O2Rh2GeSn3 (space group Cm) was studied in ML-r2SCAN meta-GGA, where its plasma frequency ωp equals 3.56 eV.
The (11-21) face of CuNi4Ca (space group P-6m2) was studied in ML-r2SCAN meta-GGA, where its surface energy γ equals 1.74 J/m².
hexagonal PdTe(10-10) grown on orthorhombic ZnSiN2(010) was studied in ML-r2SCAN+rVV10 (remark: this method failed a lab check), where its work of separation equals 0.78 J/m².
Within ML-r2SCAN+rVV10, monoclinic Sb2AsS2(20-1) grown on cubic Si(111), coincidence cell 2 (remark: this method failed a lab check) is found to have a work of separation of 1.34 J/m².